Compound	Space group	System	Functional	Adsorption energy of CO by RPBE [eV]
CuCrN2	R3m	(01-15) surface	ML-RPBE	-1.0